ZnWO₄(010) with a Pt₃Sn(111) overlayer by ML-r2SCAN+rVV10 (remark: this method failed a lab check) → ideal work of separation 0.76 J m⁻²